Properties predicted by machine learning for known or invented materials.

ML-DFT-HSE06 run on Sr4Ta2O9 (space group P63/m) finished: estimated band gap = 5.96 eV